# Machine-learning estimates (not first-principles results)

4H-SiC/a-Dy0.8Ga0.2O1.5 interface | ML-r²SCAN with hybrid band edges (remark: a learned potential made the glass; this method failed a lab check; 4f levels left out) | ΔEc (Dy0.8Ga0.2O1.5 relative to 4H-SiC) -0.17 eV
amorphous Sm0.9Nb0.1O1.6 on 4H-SiC | ML-r²SCAN with hybrid band edges (remark: a learned potential made the glass; this method failed a lab check; 4f levels left out) | ΔEc (Sm0.9Nb0.1O1.6 relative to 4H-SiC) -0.20 eV
GaN/a-Be0.8Ti0.2O1.03N0.11 interface | ML-r²SCAN with hybrid band edges (remark: a learned potential made the glass; this method failed a lab check) | ΔEc (Be0.8Ti0.2O1.03N0.11 relative to GaN) 1.41 eV
Si/a-Si2Ta2O9 interface | ML-r²SCAN with hybrid band edges (remark: a learned potential made the glass; this method failed a lab check) | ΔEc (Si2Ta2O9 relative to Si) 1.03 eV
amorphous La0.6Al0.4Te1.5 on SiGe | ML-r²SCAN with hybrid band edges (remark: a learned potential made the glass; this method failed a lab check) | ΔEc (La0.6Al0.4Te1.5 relative to SiGe) 1.47 eV
amorphous Hf0.8Al0.2O1.9 on 3C-SiC | ML-r²SCAN with hybrid band edges (remark: a learned potential made the glass; this method failed a lab check) | ΔEc (Hf0.8Al0.2O1.9 relative to 3C-SiC) 2.48 eV
monolayer WS2/a-Hf0.8Nb0.2O1.8N0.2 interface | ML-r²SCAN with hybrid band edges (remark: a learned potential made the glass; this method failed a lab check) | ΔEc (Hf0.8Nb0.2O1.8N0.2 relative to WS2) 1.02 eV
monolayer WS2/a-Hf0.6Si0.4O1.22N0.52 interface | ML-r²SCAN with hybrid band edges (remark: a learned potential made the glass; this method failed a lab check) | ΔEc (Hf0.6Si0.4O1.22N0.52 relative to WS2) 1.61 eV
InAs/a-Nd2O3 interface | ML-r²SCAN with hybrid band edges (remark: a learned potential made the glass; this method failed a lab check; 4f levels left out) | ΔEc (Nd2O3 relative to InAs) 2.98 eV
3C-SiC/a-Ga0.8Nb0.2O1.7 interface | ML-r²SCAN with hybrid band edges (remark: a learned potential made the glass; this method failed a lab check) | ΔEc (Ga0.8Nb0.2O1.7 relative to 3C-SiC) 0.63 eV
amorphous Sc0.8Ho0.2O1.09N0.27 on GaN | ML-r²SCAN with hybrid band edges (remark: a learned potential made the glass; this method failed a lab check; 4f levels left out) | ΔEc (Sc0.8Ho0.2O1.09N0.27 relative to GaN) 1.26 eV
GaAs/a-La0.7Al0.3O1.5 interface | ML-r²SCAN with hybrid band edges (remark: a learned potential made the glass; this method failed a lab check) | ΔEc (La0.7Al0.3O1.5 relative to GaAs) 2.16 eV
InP/a-Nd0.6Ta0.4O1.9 interface | ML-r²SCAN with hybrid band edges (remark: a learned potential made the glass; this method failed a lab check; 4f levels left out) | ΔEc (Nd0.6Ta0.4O1.9 relative to InP) 2.44 eV
4H-SiC/a-Al0.7Hf0.3N1.1 interface | ML-r²SCAN with hybrid band edges (remark: a learned potential made the glass; this method failed a lab check) | ΔEc (Al0.7Hf0.3N1.1 relative to 4H-SiC) 0.03 eV
Si/a-SiO1.45N0.36 interface | ML-r²SCAN with hybrid band edges (remark: a learned potential made the glass; this method failed a lab check) | ΔEc (Si1O1.45N0.36 relative to Si) 2.73 eV
amorphous Hf0.8Si0.2O1.2 on Si3Ge | ML-r²SCAN with hybrid band edges (remark: a learned potential made the glass; this method failed a lab check) | ΔEc (Hf0.8Si0.2O1.2 relative to Si3Ge) 1.90 eV
SiGe3/a-AlO1.29N0.14 interface | ML-r²SCAN with hybrid band edges (remark: a learned potential made the glass; this method failed a lab check) | ΔEc (Al1O1.29N0.14 relative to SiGe3) 2.20 eV
4H-SiC/a-Dy0.7In0.3O1.5 interface | ML-r²SCAN with hybrid band edges (remark: a learned potential made the glass; this method failed a lab check; 4f levels left out) | ΔEc (Dy0.7In0.3O1.5 relative to 4H-SiC) -1.00 eV
amorphous Be0.7Hf0.3O1.3 on monolayer WSe2 | ML-r²SCAN with hybrid band edges (remark: a learned potential made the glass; this method failed a lab check) | ΔEc (Be0.7Hf0.3O1.3 relative to WSe2) 2.36 eV
amorphous Ta0.6Dy0.4O1.8N0.2 on GaN | ML-r²SCAN with hybrid band edges (remark: a learned potential made the glass; this method failed a lab check; 4f levels left out) | ΔEc (Ta0.6Dy0.4O1.8N0.2 relative to GaN) 1.31 eV
monolayer WS2/a-Hf0.9Ca0.1O1.9 interface | ML-r²SCAN with hybrid band edges (remark: a learned potential made the glass; this method failed a lab check) | ΔEc (Hf0.9Ca0.1O1.9 relative to WS2) 2.21 eV
amorphous Sn0.8Sc0.2O1.9 on 4H-SiC | ML-r²SCAN with hybrid band edges (remark: a learned potential made the glass; this method failed a lab check) | ΔEc (Sn0.8Sc0.2O1.9 relative to 4H-SiC) -1.64 eV
InP/a-Nb0.8Al0.2O2.4 interface | ML-r²SCAN with hybrid band edges (remark: a learned potential made the glass; this method failed a lab check) | ΔEc (Nb0.8Al0.2O2.4 relative to InP) 1.44 eV
monolayer WS2/a-GaO0.33N0.78 interface | ML-r²SCAN with hybrid band edges (remark: a learned potential made the glass; this method failed a lab check) | ΔEc (Ga1O0.33N0.78 relative to WS2) -0.07 eV